All values below are estimates from a machine-learned model of what the named method would give, not calculations or measurements. Some random noise has been added.

For AlF₃(011̄2) coated with Au(001), with fluorine at a coverage of 0.35 ML at the boundary (remark: not checked against measurements), the work of separation (relaxed, with the impurity staying on whichever surface gives the lower energy) expected from ML-predicted r²SCAN is about 0.8 J m-2.
ML-predicted r²SCAN predicts the work of separation for an overlayer of Au(111) on WB(112) with an amount of hydrogen equivalent to 0.81 ML at the buried interface (remark: not checked against measurements) to be 1.1 J m-2.
Modelling a film of Ni(001) on baddeleyite-type HfO₂(1̄11) with hydrogen at 4.6 atoms per nm² at the interface (remark: this method failed a lab check: a work of adhesion's change between two substrates) with ML-predicted r2SCAN+rVV10, one finds that the work of separation after relaxation is 1.26 J m-2.
Checked the ML-predicted r²SCAN relaxed work of separation for an interface holding 0.43 ML of sulfur between Ag(111) and C-terminated WC(0001) (remark: not checked against measurements) and got 0.5 J m-2.
ML-predicted r²SCAN predicts the impurity-modified work of separation for the NiAl(110)-on-TiO2-terminated SrTiO₃(001) interface carrying 7.7 nitrogen atoms per square nanometre (remark: not checked against measurements) to be 1.54 J m-2.
With exchange and correlation described by ML-predicted r²SCAN, the relaxed separation work (lower of the values for leaving the impurity on the film or on the substrate) for Bi(0001)/MoSi₂(101) with carbon at a dose of 4.6e14 cm^-2 between film and substrate (remark: not checked against measurements) is 0.57 J m-2.
The work of separation (relaxed, with the impurity staying on whichever surface gives the lower energy) that ML-predicted r2SCAN+rVV10 assigns to the Ta(110)/AlF₃(112̄0) boundary decorated with boron at 10.1 atoms per nm² (remark: this method failed a lab check: a work of adhesion's change between two substrates) is 0.6 J m-2.
The relaxed separation work (lower of the values for leaving the impurity on the film or on the substrate) for Pb(001) on TaSi₂(101̄1) with 1.1e15 carbon atoms per square centimetre trapped beneath the film (remark: not checked against measurements), according to ML-predicted r²SCAN, is 0.4 J m-2.
[ML-predicted r²SCAN] The separation energy per unit area (after relaxation, impurity kept on the side that minimizes the energy) for the Au(111)-on-corundum-type Ga₂O₃(112̄0) interface carrying 5.2e14 fluorine atoms per square centimetre (remark: not checked against measurements) is about 1.06 J m-2.
The ML-predicted r²SCAN number for the work of separation (relaxed separated slabs minus the joined interface, per unit area, with the impurity on its preferred side) of a film of Hf(0001) on Ta₂C(011̄1) with 8.6 atoms/nm² of aluminum at the interface (remark: not checked against measurements) is 3.66 J m-2.
